{"formula": "CuS2/H-terminated diamond(110) stack", "xc": "ML-r2SCAN with HSE06 band edges", "remark": "this method failed a lab check", "electron barrier [eV]": 4.9}